# Neural-network predictions for known or invented materials (not first-principles results)

ML-DFT (r2SCAN) predicts that Y7Au3 in P63mc has an unscreened plasma frequency of 1.47 eV. ML-DFT (r2SCAN) predicts that BaAg2Ga4 in C2/m has an unscreened plasma frequency of 4.65 eV. ML-DFT (r2SCAN) predicts that Nb3InGa3FeGe4 in R-3m has an unscreened plasma frequency of 2.66 eV. ML-DFT (r2SCAN) gives LaPt2Ge2 in P2_1/m an unscreened plasma frequency of 4.31 eV. ML-DFT (r2SCAN) predicts that Ca8Y12Al5Ir3Pt2 in R-3m has an unscreened plasma frequency of 1.70 eV. ML-r²SCAN+rVV10 gives HfBiSe4 in C2/m an unscreened plasma frequency of 2.77 eV. ML-DFT (r2SCAN) predicts that La2Zn4In3Ru in P-4m2 has an unscreened plasma frequency of 3.52 eV. ML-DFT (r2SCAN) predicts that SrY5Sn2 in Immm has an unscreened plasma frequency of 1.95 eV. ML-DFT (r2SCAN) predicts that Mg2Au2Ge in Immm has an unscreened plasma frequency of 6.32 eV. ML-DFT (r2SCAN) predicts that GaAg2MoIr3 in P321 has an unscreened plasma frequency of 3.78 eV. ML-r²SCAN+rVV10 predicts that Sr3NiZn2 in Pnma has an unscreened plasma frequency of 2.22 eV. ML-DFT (r2SCAN) gives Al3B5 in R-3m an unscreened plasma frequency of 7.32 eV. ML-DFT (r2SCAN) gives Sr4Ti2InIr6Pd3Ru8 in P1 an unscreened plasma frequency of 2.55 eV. ML-DFT (r2SCAN) predicts that Ba6Mg2LiO in Amm2 has an unscreened plasma frequency of 1.59 eV. ML-PBEsol, from the Fermi surface gives ScPt2In4 in Pnma a mean plasma energy ħω_p of 3.68 eV. ML-DFT (r2SCAN) gives Sc31AlPt7Rh16Au7 in Pmm2 an unscreened plasma frequency of 3.49 eV. ML-DFT (r2SCAN) predicts that La5Zn4Ge in P4/mmm has an unscreened plasma frequency of 3.20 eV. ML-DFT (r2SCAN) predicts that Sc10Ti15Cu10Ag3Pt2 in Pbam has an unscreened plasma frequency of 1.72 eV. ML-DFT (r2SCAN) gives YCoIrGe2 in I-4m2 an unscreened plasma frequency of 3.64 eV. ML-DFT (r2SCAN) predicts that Ti3NbMo8 in R3m has an unscreened plasma frequency of 5.18 eV. ML-DFT (r2SCAN) gives Sc3RhGa2AlSi2 in Amm2 an unscreened plasma frequency of 2.79 eV. ML-DFT (r2SCAN) gives Sn4PdCu in P-4m2 an unscreened plasma frequency of 6.14 eV. ML-r²SCAN, from the Fermi surface predicts that KBaNb2O6 in Fm-3m has a mean plasma energy ħω_p of 3.96 eV. ML-DFT (r2SCAN) predicts that Cs9V6Cr4Pb3Au15 in Imma has an unscreened plasma frequency of 1.42 eV. ML-DFT (r2SCAN) gives V2NiCo in P2 an unscreened plasma frequency of 2.68 eV. ML-DFT (r2SCAN) predicts that MgTiW2C4 in P2/m has an unscreened plasma frequency of 4.68 eV. ML-DFT (r2SCAN) gives Zr3Ti3Al2In4 in Cm an unscreened plasma frequency of 2.08 eV. ML-DFT (r2SCAN) predicts that SmOs2B2 in Fddd has an unscreened plasma frequency of 2.85 eV. ML-DFT (r2SCAN) predicts that Zr3ScNi2Pd2 in P4/mmm has an unscreened plasma frequency of 4.74 eV. ML-DFT (r2SCAN) predicts that Sm3YZn2Ga6 in R3m has an unscreened plasma frequency of 3.22 eV. ML-DFT (r2SCAN) predicts that Ra2Mg16Zr2Zn3Ga in P222 has an unscreened plasma frequency of 2.50 eV. ML-DFT (r2SCAN) predicts that Mg5Zr3 in Cmmm has an unscreened plasma frequency of 2.77 eV.